According to an ML model of a dielectric-dependent hybrid + spin-orbit coupling, the β-AlGaO3/β-Al0.75In0.25GaO3 heterojunction grown on β-Al1.5In0.5O3(010) (remark: this method failed a lab check) has a hole barrier from the first layer into the second of 0.0 eV.
At the ML model of a dielectric-dependent hybrid + spin-orbit coupling level, the KNbO3/Y0.5Bi0.5Sc0.25Lu0.75O3 heterojunction grown on LaAlO3(001) (remark: this method failed a lab check) shows a hole barrier from the first layer into the second of -1.4 eV.
According to an ML model of a dielectric-dependent hybrid + spin-orbit coupling, the NaTaO3/NaSbO3 heterojunction grown on BiAl0.25Sc0.75O3(001) (remark: this method failed a lab check) has a hole barrier from the first layer into the second of 0.4 eV.
At the ML model of a dielectric-dependent hybrid + spin-orbit coupling level, the β-Lu2O3/β-Al1.5In0.25Ga0.25O3 heterojunction grown on β-Al0.25Ga1.75O3(010) (remark: this method failed a lab check) shows a hole barrier from the first layer into the second of 0.8 eV.
At the ML model of a dielectric-dependent hybrid + spin-orbit coupling level, the SrZr0.25Sn0.75O3/CaHfO3 heterojunction grown on SrTiO3(001) (remark: this method failed a lab check) shows a hole barrier from the first layer into the second of -0.3 eV.
According to an ML model of a dielectric-dependent hybrid + spin-orbit coupling, SrHfO3/LaScO3 on SrZr0.75Ti0.25O3(001) (remark: this method failed a lab check) has a hole barrier from the first layer into the second of -0.5 eV.
According to an ML model of a dielectric-dependent hybrid + spin-orbit coupling, the La0.5Bi0.5InO3/BaHf0.25Ti0.75O3 heterojunction grown on PbSnO3(001) (remark: this method failed a lab check) has a hole barrier from the first layer into the second of 0.7 eV.
According to an ML model of a dielectric-dependent hybrid + spin-orbit coupling, β-Ga2O3/β-Al1.5Ga0.5O3 on β-In0.25Ga1.75O3(001) (remark: this method failed a lab check) has a hole barrier from the first layer into the second of 0.3 eV.
At the ML model of a dielectric-dependent hybrid + spin-orbit coupling level, the β-Al0.25In0.5Ga1.25O3/β-Ga2O3 heterojunction grown on β-AlGaO3(010) (remark: this method failed a lab check) shows a hole barrier from the first layer into the second of 0.2 eV.
At the ML model of a dielectric-dependent hybrid + spin-orbit coupling level, β-Al0.5In0.5GaO3/β-Al0.25In0.25Ga1.5O3 on β-In0.25Ga1.75O3(010) (remark: this method failed a lab check) shows a hole barrier from the first layer into the second of 0.2 eV.
According to an ML model of a dielectric-dependent hybrid + spin-orbit coupling, the K0.5Ag0.5NbO3/KNbO3 heterojunction grown on BaTiO3(001) (remark: this method failed a lab check) has a hole barrier from the first layer into the second of 0.3 eV.
According to an ML model of a dielectric-dependent hybrid + spin-orbit coupling, the NaTa0.25Sb0.75O3/CaHf0.5Sn0.5O3 heterojunction grown on La0.5Y0.5ScO3(001) (remark: this method failed a lab check) has a hole barrier from the first layer into the second of 0.1 eV.
According to an ML model of a dielectric-dependent hybrid + spin-orbit coupling, the LaAl0.5Sc0.5O3/NaTa0.5Sb0.5O3 heterojunction grown on Ba0.5Pb0.5TiO3(001) (remark: this method failed a lab check) has a hole barrier from the first layer into the second of 0.4 eV.
At the ML model of a dielectric-dependent hybrid + spin-orbit coupling level, the Ba0.5Ca0.5TiO3/YGaO3 heterojunction grown on BaTiO3(001) (remark: this method failed a lab check) shows a hole barrier from the first layer into the second of 0.3 eV.
According to an ML model of a dielectric-dependent hybrid + spin-orbit coupling, the BiAlO3/KTaO3 heterojunction grown on Ba0.5Pb0.5TiO3(001) (remark: this method failed a lab check) has a hole barrier from the first layer into the second of 0.7 eV.
According to an ML model of a dielectric-dependent hybrid + spin-orbit coupling, the β-Al0.25Ga1.75O3/β-In0.5Ga1.5O3 heterojunction grown on β-Al0.5In0.5GaO3(010) (remark: this method failed a lab check) has a hole barrier from the first layer into the second of 0.0 eV.
According to an ML model of a dielectric-dependent hybrid + spin-orbit coupling, β-Al0.5In0.25Ga1.25O3/β-Al1.25In0.5Ga0.25O3 on β-Al1.25Ga0.75O3(001) (remark: this method failed a lab check) has a hole barrier from the first layer into the second of 0.1 eV.
According to an ML model of a dielectric-dependent hybrid + spin-orbit coupling, AgNbO3/PbSnO3 on KTaO3(001) (remark: this method failed a lab check) has a hole barrier from the first layer into the second of 0.3 eV.
According to an ML model of a dielectric-dependent hybrid + spin-orbit coupling, the β-Al0.75In0.25GaO3/β-Al0.25In0.5Ga1.25O3 heterojunction grown on β-Ga2O3(−201) (remark: this method failed a lab check) has a hole barrier from the first layer into the second of -0.3 eV.
According to an ML model of a dielectric-dependent hybrid + spin-orbit coupling, KTa0.25Sb0.75O3/KTaO3 on LaScO3(001) (remark: this method failed a lab check) has a hole barrier from the first layer into the second of -0.2 eV.
According to an ML model of a dielectric-dependent hybrid + spin-orbit coupling, the β-Al0.75In0.5Ga0.75O3/β-AlIn0.25Ga0.75O3 heterojunction grown on β-Ga2O3(−201) (remark: this method failed a lab check) has a hole barrier from the first layer into the second of 0.4 eV.
At the ML model of a dielectric-dependent hybrid + spin-orbit coupling level, the Ba0.5Pb0.5SnO3/SrHfO3 heterojunction grown on LaScO3(001) (remark: this method failed a lab check) shows a hole barrier from the first layer into the second of 0.5 eV.
At the ML model of a dielectric-dependent hybrid + spin-orbit coupling level, the BaTiO3/PbSnO3 heterojunction grown on LSAT(001) (remark: this method failed a lab check) shows a hole barrier from the first layer into the second of -0.2 eV.
At the ML model of a dielectric-dependent hybrid + spin-orbit coupling level, SrTiO3/Ba0.5Pb0.5TiO3 on Ba0.5Pb0.5TiO3(001) (remark: this method failed a lab check) shows a hole barrier from the first layer into the second of -0.6 eV.
At the ML model of a dielectric-dependent hybrid + spin-orbit coupling level, the PbTiO3/K0.5Ag0.5NbO3 heterojunction grown on LaAl0.5Ga0.5O3(001) (remark: this method failed a lab check) shows a hole barrier from the first layer into the second of 0.6 eV.
At the ML model of a dielectric-dependent hybrid + spin-orbit coupling level, the β-Al1.5In0.25Ga0.25O3/β-Al0.25In0.5Ga1.25O3 heterojunction grown on β-Ga2O3(001) (remark: this method failed a lab check) shows a hole barrier from the first layer into the second of -0.5 eV.
At the ML model of a dielectric-dependent hybrid + spin-orbit coupling level, β-Al1.25In0.5Ga0.25O3/β-Al1.25In0.25Ga0.5O3 on β-Al0.5In0.25Ga1.25O3(001) (remark: this method failed a lab check) shows a hole barrier from the first layer into the second of 0.1 eV.
According to an ML model of a dielectric-dependent hybrid + spin-orbit coupling, the SrSnO3/Ca0.5Pb0.5SnO3 heterojunction grown on KTaO3(001) (remark: this method failed a lab check) has a hole barrier from the first layer into the second of -1.5 eV.
At the ML model of a dielectric-dependent hybrid + spin-orbit coupling level, the KNbO3/KTa0.25Nb0.75O3 heterojunction grown on SrTiO3(001) (remark: this method failed a lab check) shows a hole barrier from the first layer into the second of 0.1 eV.
At the ML model of a dielectric-dependent hybrid + spin-orbit coupling level, the NaTa0.5Nb0.5O3/AgNbO3 heterojunction grown on KTa0.5Nb0.5O3(001) (remark: this method failed a lab check) shows a hole barrier from the first layer into the second of -0.8 eV.
At the ML model of a dielectric-dependent hybrid + spin-orbit coupling level, the AgTaO3/PbSn0.75Ti0.25O3 heterojunction grown on Sr0.5Pb0.5TiO3(001) (remark: this method failed a lab check) shows a hole barrier from the first layer into the second of -0.1 eV.
According to an ML model of a dielectric-dependent hybrid + spin-orbit coupling, the PbZrO3/BaSn0.25Ti0.75O3 heterojunction grown on KTaO3(001) (remark: this method failed a lab check) has a hole barrier from the first layer into the second of 0.9 eV.